{"compound": "orthorhombic BaLaO2At", "space_group": "Cmcm", "method": "ML-r2SCAN+U+rVV10", "m_e* [m_0]": 0.55}
{"compound": "Sr2AlO3F", "space_group": "P4/nmm", "method": "ML-r2SCAN meta-GGA", "m_e* [m_0]": 0.53}
{"compound": "hexagonal NaCaP", "space_group": "P-6m2", "method": "ML-r2SCAN+rVV10", "m_e* [m_0]": 0.40}
{"compound": "C12H19BiN2O4S", "space_group": "Pc", "method": "ML-r2SCAN+rVV10", "m_e* [m_0]": 5.3}
{"compound": "rhombohedral Ba21Ac3Np4O48", "space_group": "R32", "method": "ML-r2SCAN meta-GGA", "m_e* [m_0]": 40}
{"compound": "tetragonal NaAg3Cl4", "space_group": "I-42m", "method": "ML-r2SCAN+rVV10", "m_e* [m_0]": 0.36}
{"compound": "monoclinic Cs2TeO2Cl4", "space_group": "C2/m", "method": "ML-r2SCAN+rVV10", "m_e* [m_0]": 1.01}
{"compound": "cubic Sr2GaRuO6", "space_group": "Fm-3m", "method": "ML-r2SCAN meta-GGA", "m_e* [m_0]": 1.58}
{"compound": "orthorhombic TaO2Br", "space_group": "Cmcm", "method": "ML-r2SCAN+rVV10", "m_e* [m_0]": 0.54}
{"compound": "K2ZnSiTe4", "space_group": "I-42m", "method": "ML-r2SCAN+rVV10", "m_e* [m_0]": 0.34}
{"compound": "monoclinic Cs2TiOS2", "space_group": "C2/c", "method": "ML-r2SCAN meta-GGA", "m_e* [m_0]": 2.47}
{"compound": "monoclinic V2Si2O8(SO4)", "space_group": "Cc", "method": "ML-r2SCAN meta-GGA", "m_e* [m_0]": 10.8}